## Na2Fe(VO4)(CO3) (Ima2, orthorhombic)
ML-r2SCAN+U results
hole DOS effective mass: 10.9 m0

## cesium indium platinum bromide CsInPtBr6 (P-31c, trigonal)
ML-r2SCAN+U results
hole DOS effective mass: 16.7 m0

## KMgMoBr6 (P-31c)
ML-r2SCAN+U+rVV10 results
hole DOS effective mass: 7.7 m0

## sodium cadmium bromide Na2Cd3Br8 (C2/m, monoclinic)
ML-r2SCAN+rVV10 results
hole DOS effective mass: 6.1 m0